ML-DFT-HSE06 predicts that Cu7NiTeAu8Se14 in C2/m, #12 has an estimated band gap of 0.00 eV. ML-DFT-r2SCAN gives a (001) slab of TiCuAl in Pnma, #62 a work function of 4.26 eV. ML-DFT-r2SCAN predicts that Sr2F7Br in P213, #198 has an electronic permittivity of 2.58. ML-DFT-PBEsol predicts that Ti5TaRh6 in Immm, #71 has a phonon-limited resistivity at 300 K of 41.9 μΩ cm. ML-r2SCAN with HSE06 band edges gives Li_Pu in RbPuF6 in R-3, #148 (growth conditions most conducive to defect formation) (remark: further charges may be stable) a formation energy with Fermi level in mid gap of 4.53 eV. ML-DFT-HSE06 gives CuAl3N2Se2 in Pmc21, #26 a formation energy of -1.05 eV per atom. ML-r2SCAN+rVV10 gives amorphous Zr–Ta–Ca–O (29.6 at.% Zr, 2 at.% Ta, 2 at.% Ca and 66.3 at.% O) (remark: a learned potential made the glass) a Young's modulus of 133 GPa. ML-r2SCAN with HSE06 band edges gives VGe2 in contact with GaP (001) (remark: this method failed a lab check) an electron barrier of 1.20 eV. ML-DFT-r2SCAN predicts that Ca6ReO12 in R-3 has an estimated band gap of 0.27 eV. ML-r2SCAN+rVV10 with HSE06 band edges gives P63/mmc Ti2GaN(0001) on P63mc CuI(10-10) (remark: this method failed a lab check) an electron barrier of 1.36 eV. ML-r2SCAN+rVV10 gives the (10-11) surface of Rb3Y3HfS8 in R-3m a surface energy of 0.66 J/m². an ML model of the study of a defect (r2SCAN+rVV10, against HSE06's band edges) predicts that Rb_Y in CsY3Hf2O9 in R-3m, #166 (remark: further charges may be stable) has a defect's formation energy in mid-gap, under the growth that favours it of 1.36 eV. ML-DFT-r2SCAN gives Li2Ga4NbVN8 in P21 a bulk modulus of 145 GPa. an ML model of a dielectric-dependent hybrid with spin–orbit coupling gives LaInO3/BaSn0.5Hf0.5O3 on Na0.5Ag0.5NbO3(001) (remark: this method failed a lab check) an electron barrier from the first layer into the second of 1.18 eV. ML-r2SCAN with hybrid band edges gives the GaN/Tl0.9Sn0.1O1.55 interface (remark: a learned potential made the glass; this method failed a lab check) an electron barrier of -0.39 eV. ML-DFT-r2SCAN gives HfSiO4 with a crystalline Ru3Ir overlayer (remark: a learned potential made the glass) a unrelaxed work of separation of 0.89 J/m². ML-DFT-r2SCAN gives Al2O3 with a crystalline Nb3InN4 overlayer (remark: a learned potential made the glass; this method failed a lab check) an effective work function of 4.25 eV. ML-r2SCAN+rVV10 predicts that SrIn2Se4 in Pnma, #62 has a hole mass of 1.06 m_e. ML-DFT-r2SCAN predicts that Fe in contact with AlN (0001) has an interface energy of 4.61 J/m². ML-r2SCAN+rVV10 gives amorphous Sc24Se29Te47 (remark: a learned potential made the glass) a density of 4.96 g/cm³. ML-DFT-r2SCAN predicts that amorphous Si51Al49 oxynitride with 18% N (remark: a learned potential made the glass) has a static dielectric constant of 6.78. ML-RPBE gives a (101) slab of Mn2PdBi2 in P2/m, #10 an adsorption energy of N by RPBE of 0.70 eV. ML-PBEsol with spin–orbit coupling predicts that YbLa in P4/mmm, #123 has a phonon-limited resistivity at 300 K of 41.2 μΩ cm. ML-r2SCAN with HSE06 band edges predicts that Mg_Ce in Ba4Sr2Ce3Ir3O18 in Fm-3m, #225 (remark: further charges may be stable) has a transition level above valence band (+1/0) of 0.37 eV. ML-DFT-r2SCAN predicts that WB2 on β-Ga2O3(010) has an interface energy of 2.05 J/m². ML-HSEsol gives CuZn2AlS4 in I-42m (remark: without LO-TO splitting) a highest zone-center phonon of 444 cm⁻¹. ML-r2SCAN with HSE06 band edges gives VGe2 in contact with Ge (001) (remark: this method failed a lab check) an electron barrier of 0.63 eV. ML-r2SCAN+rVV10 and HSE06 predicts that Dy2AmH6Br3O6 in I4, #79 has a static dielectric constant of 10.3. ML-r2SCAN+rVV10 predicts that a (001) slab of BiN2F3 in P21/m, #11 has an ionization energy of 8.03 eV. ML-DFT-r2SCAN predicts that BaSrHfTe4O12 in P21, #4 has a shear modulus of 24.4 GPa. ML-r2SCAN+rVV10 with HSE06 band edges gives O vacancy in C18H6F6Ti2O4 in P21/c (remark: further charges may be stable) a transition level above valence band (0/-1) of 2.84 eV. ML-DFT-r2SCAN predicts that amorphous WNH (atomic ratio W:N:H = 42:50:8, ρ = 2.571 g/cm³) (remark: a learned potential made the glass) has a static dielectric constant of 15.1.